# Properties predicted by machine learning for real and hypothetical materials (not simulated directly)

[ML-r2SCAN+rVV10] Ga15AgAs16 (space group I-43m, cubic): formation energy = -0.35 eV per atom
[ML-r2SCAN meta-GGA] Y8MnNi8Bi7 (space group F-43m): formation energy = -0.66 eV per atom